Approximate values from a learned model for real and hypothetical materials (not calculations)

V4Al2Sr5 (I-4, no. 82) by ML-r²SCAN => orientation-averaged linear expansion coefficient α(300 K) 15.6 ×10⁻⁶ K⁻¹
Sc2Zn6Ge3 (P-62m) by ML-r²SCAN => orientation-averaged linear expansion coefficient α(300 K) 17.1 ×10⁻⁶ K⁻¹
Ga3Ca3Ge2 (Cmcm, no. 63) by ML-r2SCAN, quasi-harmonic to first order => r2SCAN-calculated average linear thermal expansivity at T = 300 K 17.4 ×10⁻⁶ K⁻¹
Al2Ni3Pt3 (P4/mmm, no. 123) by ML-r2SCAN, quasi-harmonic to first order => r2SCAN-calculated average linear thermal expansivity at T = 300 K 10.2 ×10⁻⁶ K⁻¹
Zn2Cu3Ca4P5 (P63/mmc, no. 194) by ML-r²SCAN => orientation-averaged linear expansion coefficient α(300 K) 13.8 ×10⁻⁶ K⁻¹
Li4Ge2Bi2Te3S6 (Cmc21, no. 36) by ML-r²SCAN => orientation-averaged linear expansion coefficient α(300 K) 16.8 ×10⁻⁶ K⁻¹
GaPtZr (P-62m, no. 189) by ML-r2SCAN, quasi-harmonic to first order => r2SCAN-calculated average linear thermal expansivity at T = 300 K 9.4 ×10⁻⁶ K⁻¹
TiTb3B9O20 (C2/m, no. 12) by ML-r2SCAN, quasi-harmonic to first order => r2SCAN-calculated average linear thermal expansivity at T = 300 K 4.2 ×10⁻⁶ K⁻¹